Task: estimate the ML-r2SCAN meta-GGA result for Th3Y3Pt2 (Pmmm).
Answer: product of resistivity and electron mean free path along the most favourable axis 14.5 ×10⁻¹⁶ Ω m²

Task: estimate the ML-r2SCAN meta-GGA result for Ba$_{3}$Al$_{18}$Zn$_{36}$Cr$_{2}$ (P3$_{1}$21, #152).
Answer: product of resistivity and electron mean free path along the most favourable axis 20.0 ×10⁻¹⁶ Ω m²

Task: estimate the ML-r2SCAN meta-GGA result for CaMg$_{4}$ScIn$_{3}$ (P-3m1, #164).
Answer: product of resistivity and electron mean free path along the most favourable axis 17.9 ×10⁻¹⁶ Ω m²

Q: What does ML-r2SCAN meta-GGA give for Sr$_{5}$Pb$_{2}$O$_{5}$ (I4$_{1}$/acd, #142)?
A: The product of resistivity and electron mean free path along the most favourable axis is 33.9 ×10⁻¹⁶ Ω m².

Task: estimate the ML-r2SCAN meta-GGA result for Na$_{3}$GaSi$_{9}$Ni$_{8}$Pt$_{14}$ (Cmcm, #63).
Answer: product of resistivity and electron mean free path along the most favourable axis 20.0 ×10⁻¹⁶ Ω m²

Q: What does ML-r2SCAN meta-GGA give for YTi$_{2}$Nb$_{9}$ (R-3m, #166)?
A: The product of resistivity and electron mean free path along the most favourable axis is 11.0 ×10⁻¹⁶ Ω m².

Q: What does ML-r2SCAN meta-GGA give for NiTe (Cmc2$_{1}$, #36)?
A: The product of resistivity and electron mean free path along the most favourable axis is 11.6 ×10⁻¹⁶ Ω m².

Task: estimate the ML-r2SCAN meta-GGA result for Cr$_{2}$Fe$_{7}$SiRu$_{2}$Rh$_{8}$ (P4/mmm, #123).
Answer: product of resistivity and electron mean free path along the most favourable axis 15.0 ×10⁻¹⁶ Ω m²